Rough figures, taken from calculations and perturbed at random

When the P-on-Si substitution immediately neighbouring the B_Si substitutional defect in hafnon, HfSiO4 is calculated with approximate HSE06, the binding energy with the Fermi level at mid-gap is 0.52 eV.
We ran approximate HSE06 on a complex of Hf replacing an Al atom and a H_i interstitial in θ-Al2O3 and found that its charge-neutral pair binding energy is 3.52 eV.
We ran approximate HSE06 on Al on Si's site next to Mg on Si's site in quartz (SiO2) (space group P3221) and found that its transition level below conduction band (-1/-2) is 4.54 eV.
We ran approximate HSE06 on O occupying one C site in the first coordination shell of the Ge_C substitutional defect in C (space group Fd-3m) and found that its thermodynamic charge transition level (+2/+1) from the valence band is 0.25 eV.
When a vacancy on the O sublattice with Sr at a site normally held by Hf as its nearest neighbour in Hf0.5Zr0.5O2 in hafnia's polar orthorhombic form, with Hf and Zr in alternate (001) planes is calculated with approximate HSE06, the charge-conserving binding energy for Sr_Hf(-2) + v_O(-2) → Sr_Hf–v_O(-4) is -0.59 eV.
We ran approximate HSE06 on O in place of one As atom next to the Ga vacancy in zinc-blende GaAs (space group F-43m) (remark: v_Ga can rearrange into a lower defect) and found that its neutral complex dissociation energy is 2.85 eV.
We ran approximate HSE06 on Zn at an Al site beside Li substituting for Al in wurtzite AlN (space group P63mc) and found that its transition level above valence band (0/-1) is 0.48 eV.
We ran approximate HSE06 on a Sr atom occupying a Hf site beside S on the O site in baddeleyite-type HfO2 (remark: the host may rearrange around Sr_Hf(0)) and found that its binding energy of the neutral pair is 3.13 eV.
We ran approximate r2SCAN on chlorine migration by the vacancy mechanism in GeO2 (space group P3121) (α-quartz, on O's site, paired with a vacancy of O, charge +1) and found that its migration barrier (along [0 0 1]) is 3.73 eV.
When La at a site normally held by Zr next to a single P atom replacing Si in ZrSiO4 (space group I41/amd) is calculated with approximate HSE06, the complex binding energy for total charge +1 is 0.34 eV.
We ran approximate HSE06 on F on the O sublattice adjacent to substitutional N on the O site in bixbyite In2O3 and found that its E_C − ε(+2/+1) is 1.17 eV.
When one C atom in place of a host Si atom paired with one Te atom in place of a host Si atom at nearest-neighbour distance in silicon is calculated with approximate HSE06, the binding energy of the pair in charge state 0 is 1.24 eV.
We ran approximate r²SCAN on vanadium hopping between interstitial positions in molybdenum(IV) sulfide (space group P6₃/mmc, hexagonal) (bulk 2H, q = +2, unpaired electrons: 3) (remark: r2SCAN's barrier changed by -0.14 eV from the smaller supercell to the larger, so it may not be converged in the cell's size) and found that its E_mig within the (0 0 1) plane is 1.53 eV.
We ran approximate HSE06 on the Ge_Zr-Ti_Zr complex in monoclinic ZrO2 and found that its binding energy (positive if they attract) (Ge_Zr(0) + Ti_Zr(0) → Ge_Zr–Ti_Zr(0)) is 0.32 eV.
We ran approximate HSE06 on a complex of a single H interstitial and F substituting for O at nearest-neighbour separation in β-Ga2O3 and found that its transition level above valence band (+2/0) is 3.81 eV.
We ran approximate r2SCAN on C on interstitial sites with charge -2 in hexagonal La2O3 and found that its migration barrier (within the (0 0 1) plane) is 1.86 eV.
We ran approximate HSE06 on the N_O-S_O complex in wurtzite ZnO (space group P63mc) (remark: N_O–S_O can rearrange into a lower defect) and found that its +1/0 level relative to the VBM is 1.06 eV.
We ran approximate HSE06 on the Ge_Si-Ge_Si pair in 4H-SiC and found that its binding energy (Fermi level at the valence band's top) is -0.1 eV.
When Zn replacing a Ga atom paired with Zn replacing a Ga atom in zinc-blende GaP is calculated with approximate HSE06, the binding energy (positive if they attract) (Zn_Ga(-1) + Zn_Ga(-1) + 2 h⁺ → Zn_Ga–Zn_Ga(0)) is -0.01 eV.
We ran approximate r2SCAN on Ta in interstitial configuration, q = +2 in Ge (space group Fd-3m) (diamond-cubic, unpaired electrons: 3) and found that its energy barrier for diffusion (excluding formation) (in all three dimensions) is 1.28 eV.
We ran approximate r2SCAN on Be_i carrying total charge +2 in WSe2 (bulk 2H) and found that its migration barrier (within the (0 0 1) plane) is 0.33 eV.
We ran approximate HSE06 on the nearest-neighbour configuration of the Ga vacancy and an empty N lattice site in alpha-GaN and found that its 0/-1 level, VBM-referenced is 1.43 eV.
When N at an O site paired with a missing O atom in cubic Sc2O3 (space group Ia-3) is calculated with approximate HSE06, the binding energy for N_O(-1) + v_O(+2) → N_O–v_O(+1) is 0.73 eV.
When Au interstitial, q = +1 in CaF2 (fluorite-type) is calculated with approximate r2SCAN, the migration barrier (in all three dimensions) is 1.2 eV.